a crystalline Ti<sub>3</sub>Cd gate on ZrO<sub>2</sub>, interfacial oxygen 4.5 nm⁻² was studied in ML-r²SCAN (remark: a learned potential made the glass), where its rigid work of separation equals 3.96 J/m2.